| Compound | Functional | Remark | Formation energy [eV/atom] |
|---|---|---|---|
| amorphous Sb28Ga15S57 | ML-r2SCAN+D3 | a learned potential made the glass | -0.4 |